Surrogate-model predictions

Pm3̄m YPd₃(100)/Pnma CoB(210)
functional: ML-predicted r2SCAN+rVV10
work of separation: 3.8 J/m²